ML estimates (not calculations)

compound  symmetry  theory  result
cubic GeTe(110)/LaNbO₄(110) heterojunction  -  ML-r²SCAN+rVV10 with HSE06 band edges  valence band offset ΔEv (positive if lower in LaNbO₄) 2.67 eV
Ta₂Ni/Ge(110) Schottky junction  -  ML-DFT-r2SCAN  interfacial energy γ 0.73 J m⁻²
La₃LuTa₁₂O₃₆(20-1) slab  Cm  ML-DFT-r2SCAN  surface energy γ 1.13 J m⁻²
Nb₈O(133) slab  Fmmm  ML-DFT-r2SCAN  work function 4.31 eV